Compound  Symmetry  Functional  Static dielectric constant ε0
Li3Ag9Se2S4  Pnn2  ML-r2SCAN  17.9
Ca3Te5  P2/c  ML-r²SCAN+U and PBEsol+U  21.5
SrCuMgF6  P-31c  ML-r2SCAN  6.6
LiAlI4  I-4  ML-r²SCAN and r²SCAN+rVV10  5.04
orthorhombic Be2GeON2  Cmc21  ML-r2SCAN  8.6
monoclinic Pt3V2Se8  Cc  ML-r²SCAN and r²SCAN+rVV10  14.7
monoclinic C22H10F6  P21/c  ML-r²SCAN and r²SCAN+rVV10  3.72
tetragonal CoLu2O4  P42/m  ML-r²SCAN+U and PBEsol+U  14.4
orthorhombic Cd2Sc2O5  Pbam  ML-r2SCAN  17.4
rhombohedral ScSiSe3  R-3  ML-r²SCAN and r²SCAN+rVV10  11.7
orthorhombic C5H4Cl2N2O  Pna21  ML-r²SCAN+U and HSE06  4.01
Ac3SbSe6  Fmm2  ML-r²SCAN and r²SCAN+rVV10  19.1